## TaPt3 on InGaP2(001)
ML-r2SCAN with HSE06 band edges results
remark: this method failed a lab check
Schottky barrier Φ_n: 0.82 eV

## Ti2N/ZnO(0001)
ML-r2SCAN with HSE06 band edges results
remark: this method failed a lab check
Schottky barrier Φ_n: -0.42 eV

## RhIn/Ge(111)
ML-r2SCAN with HSE06 band edges results
remark: this method failed a lab check
Schottky barrier Φ_n: 0.67 eV

## Hf2Ni/AlGaN2(10-10)
ML-r2SCAN with HSE06 band edges results
remark: this method failed a lab check
Schottky barrier Φ_n: 1.39 eV

## Zr on O-terminated diamond(110)
ML-r2SCAN with HSE06 band edges results
remark: this method failed a lab check
Schottky barrier Φ_n: 3.44 eV

## NbB/InAs(110)
ML-r2SCAN with HSE06 band edges results
remark: this method failed a lab check
Schottky barrier Φ_n: -0.45 eV

## La2Sb/Si(111)
ML-r2SCAN with HSE06 band edges results
remark: this method failed a lab check
Schottky barrier Φ_n: 0.31 eV

## Ca5Si3/4H-SiC(000-1)
ML-r2SCAN with HSE06 band edges results
remark: this method failed a lab check
Schottky barrier Φ_n: 2.42 eV

## NbO/diamond(001)
ML-r2SCAN with HSE06 band edges results
remark: this method failed a lab check
Schottky barrier Φ_n: 4.08 eV

## TaIr3/Ga2AsP(001)
ML-r2SCAN with HSE06 band edges results
remark: this method failed a lab check
Schottky barrier Φ_n: 0.92 eV

## Gd3Si5/diamond(111)
ML-r2SCAN with HSE06 band edges results
remark: this method failed a lab check; 4f levels left out
Schottky barrier Φ_n: 4.10 eV

## ScNi/SiGe(001)
ML-r2SCAN with HSE06 band edges results
remark: this method failed a lab check
Schottky barrier Φ_n: 0.33 eV